Estimates for ideal, clean interfaces

C2/m Pt3Si(11-1) on P-3m1 ZrS2(0001) by ML-r2SCAN+rVV10 (remark: this method failed a lab check: work of separation) → work of separation 0.91 J/m²
hexagonal beryllium (10-11)/trigonal CaZn2As2 (10-11) by ML-r2SCAN+rVV10 (remark: this method failed a lab check: work of separation) → work of separation 1.05 J/m²
P63/mmc Ti(0001) on P6/mmm ThNi2(0001) by ML-r2SCAN+rVV10 → work of separation 4.76 J/m²
cubic lithium antimonide (100)/tetragonal calcium tungstate (001) by ML-r2SCAN+rVV10 → work of separation 0.86 J/m²
I4/mcm Ta5Si3(211) on Im-3m Li(110) by ML-r2SCAN+rVV10 → work of separation 2.2 J/m²
tetragonal tin dioxide (100)/tetragonal iron(II) fluoride (001) by ML-r2SCAN+rVV10 → work of separation 1.26 J/m²
Pm-3m YPt3(100) on C2/c Li3TaO4(001) by ML-r2SCAN+rVV10 (remark: this method failed a lab check: work of separation) → work of separation 1.46 J/m²
Cmcm NiB(110) on Pnma Sr3GeO(100) by ML-r2SCAN+rVV10 (remark: this method failed a lab check: work of separation) → work of separation 1.88 J/m²
cubic boron arsenide (100)/tetragonal lead fluorobromide (001) by ML-r2SCAN+rVV10 → work of separation 0.29 J/m²
tetragonal Hf3Ge (110)/hexagonal gallium nitride (10-10) by ML-r2SCAN+rVV10 (remark: this method failed a lab check: work of separation) → work of separation 3.29 J/m²
orthorhombic zirconium monosilicide (001)/monoclinic indium tantalate (110) by ML-r2SCAN+rVV10 (remark: this method failed a lab check: work of separation) → work of separation 1.94 J/m²
rhombohedral KLaO2 (10-14)/tetragonal copper indium sulfide (110) by ML-r2SCAN+rVV10 → work of separation 0.75 J/m²
cubic SrHg (100)/cubic silicon (110) by ML-r2SCAN+rVV10 (remark: this method failed a lab check: work of separation) → work of separation 2.07 J/m²
hexagonal yttrium indium oxide (10-10)/tetragonal KGa3 (112) by ML-r2SCAN+rVV10 → work of separation 1 J/m²
interface between cobalt aluminide (110) and molybdenum disilicide-structured molybdenum disilicide (001) by ML-r2SCAN+rVV10 (remark: this method has passed no lab check, and failed one on pairs that react) → work of separation 3.83 J/m²
cubic palladium diantimonide (100)/cubic potassium bromide (100) by ML-r2SCAN+rVV10 (remark: this method failed a lab check: work of separation) → work of separation 0.26 J/m²